Estimates, from a fitted model

Pb₀.₉Sn₀.₁Li; ML-estimated Debye temperature θ_D; 100 K
Right, the ML-estimated Debye temperature of CoPrSb is 178 kelvin.
V₀.₉₆Mo₀.₀₄ displays an ML-estimated Debye temperature of 374 K.
The standard ML-estimated Debye temperature of NiCs₂P₂ (No. 63) is 160 kelvin.
Input parameters for Ca₀.₉₃₁Mg₂.₀₆₁In₀.₀₀₄Al₀.₀₀₄: ML-estimated Debye temperature = 354 K